Machine-learning estimates, not calculations

surrogate r2SCAN+rVV10 gives LaH2(111) [Fm-3m] deposited on CdAs2(100) [I4122] (remark: this method failed a lab check: work of separation) an ideal work of separation of 1.4 J m⁻².

surrogate r2SCAN+rVV10 gives ThSe(100) [Fm-3m] deposited on NbP(001) [I41md] an ideal work of separation of 2.4 J m⁻².

surrogate r2SCAN+rVV10 predicts that Cmcm YSi(010) on Pnma ThS2(001) (remark: this method failed a lab check: work of separation) has an ideal work of separation of 1.5 J m⁻².

surrogate r2SCAN+rVV10 predicts that CaMg2As2(0001) [P-3m1] deposited on CaF2(110) [Fm-3m] has an ideal work of separation of 1 J m⁻².